Estimates, from a fitted model

Columns: ML-estimated elastic stiffness constant C13 [gigapascals]; ML-estimated Debye temperature [K]; ML-estimated volume per atom [Å³ per atom]
Zn<sub>2.2</sub>Mn<sub>0.8</sub>O<sub>4</sub> | 121 453 10.52
NaYH4O4 | 19.8 427 9.96
K2Ga2HCl9 | 7.5 163 27.6
NaGaSe<sub>2</sub> | 18.9 207 24.2
BrCdF | 26.7 198 20.4
EuPtCu<sub>5</sub> | 88 262 15.30
AsPd | 107 240 16.76
Sr5Sb3O12F | 65 394 14.89
GeO | 10.7 380 15.04
Cu<sub>1.96</sub>Se<sub>0.92</sub>S<sub>0.08</sub> (space group P4<sub>3</sub>2<sub>1</sub>2, #96) | 74 214 16.49
Zr<sub>2</sub>B | 83 416 16.70
SrICl | 20.9 182 32.1
Nb<sub>5</sub>GaB<sub>2</sub> | 128 504 14.42
K<sub>6</sub>Bi<sub>8</sub>Se<sub>9</sub>S<sub>6</sub> | 22.0 192 29.0
Eu2ZnTi2Se6O | 30.3 222 22.9
S<sub>0.05</sub>Se<sub>0.95</sub> (space group P3<sub>1</sub>21, #152) | 18.9 151 27.3